Formula; Theory; Remark; Effective workfunction Φ_eff [eV]
Sn3Ag on top of amorphous Al2O3; ML-DFT-r2SCAN; "a learned potential made the glass; this method failed a lab check"; 4.24
crystalline YZrN2 on amorphous Al2O3; ML-DFT-r2SCAN; "a learned potential made the glass; this method failed a lab check"; 3.07
AgGa on top of amorphous HfO2, with 2 interfacial O atoms per nm²; ML-DFT-r2SCAN; "a learned potential made the glass; this method failed a lab check"; 4.39
Mn3Ba on amorphous SiO2; ML-DFT-r2SCAN; "a learned potential made the glass; this method failed a lab check"; 2.87
crystalline Ir3Ag on top of amorphous HfO2; ML-DFT-r2SCAN; "a learned potential made the glass; this method failed a lab check"; 4.88
Si3Al on top of amorphous HfO2; ML-DFT-r2SCAN; "a learned potential made the glass; this method failed a lab check"; 3.49
WZr on top of amorphous Al2O3, with 2 interfacial O atoms per nm²; ML-DFT-r2SCAN; "a learned potential made the glass; this method failed a lab check"; 3.75
ZrOs on top of amorphous Al2O3; ML-DFT-r2SCAN; "a learned potential made the glass; this method failed a lab check"; 3.66
Ta3W on top of amorphous ZrO2, with 2 interfacial O atoms per nm²; ML-DFT-r2SCAN; "a learned potential made the glass; this method failed a lab check"; 3.91
crystalline Ti3Ir on top of amorphous HfO2, with 7 interfacial O atoms per nm²; ML-DFT-r2SCAN; "a learned potential made the glass; this method failed a lab check"; 3.84
Cu3Be on top of amorphous Al2O3; ML-DFT-r2SCAN; "a learned potential made the glass; this method failed a lab check"; 4.07
Mg3La on top of amorphous HfO2; ML-DFT-r2SCAN; "a learned potential made the glass; this method failed a lab check"; 3.25
Mg3Nb on top of amorphous HfSiO4; ML-DFT-r2SCAN; "a learned potential made the glass; this method failed a lab check"; 3.68
largely disordered La3Mg on amorphous HfSiO4; ML-DFT-r2SCAN; "a learned potential made the glass; this method failed a lab check"; 3.61
Tc3Ni on top of amorphous ZrO2; ML-DFT-r2SCAN; "a learned potential made the glass; this method failed a lab check"; 4.30
Cu3Ti on top of amorphous Al2O3; ML-DFT-r2SCAN; "a learned potential made the glass; this method failed a lab check"; 4.00
Mn3Co on top of amorphous Al2O3; ML-DFT-r2SCAN; "a learned potential made the glass; this method failed a lab check"; 4.33
FeIr on top of amorphous ZrO2, with 4.5 interfacial O atoms per nm²; ML-DFT-r2SCAN; "a learned potential made the glass; this method failed a lab check"; 5.00
Fe3Nb on amorphous SiO2; ML-DFT-r2SCAN; "a learned potential made the glass; this method failed a lab check"; 4.07
Ni3Si on top of amorphous HfO2, with 2 interfacial O atoms per nm²; ML-DFT-r2SCAN; "a learned potential made the glass; this method failed a lab check"; 4.61
Pd3Mo on amorphous ZrO2 with 7 O/nm² between them; ML-DFT-r2SCAN; "a learned potential made the glass; this method failed a lab check"; 5.54
Ni3N on top of amorphous ZrO2; ML-DFT-r2SCAN; "a learned potential made the glass; this method failed a lab check"; 4.33
AuSi3 on top of amorphous Al2O3; ML-DFT-r2SCAN; "a learned potential made the glass; this method failed a lab check"; 4.11
Ir3Ta on amorphous HfO2 with 4.5 O/nm² between them; ML-DFT-r2SCAN; "a learned potential made the glass; this method failed a lab check"; 4.89